Formula	Symmetry	Theory	Estimated band gap [eV]
B1 Ba2 F1 N2	R-3m	ML-hybrid DFT (HSE06)	3.3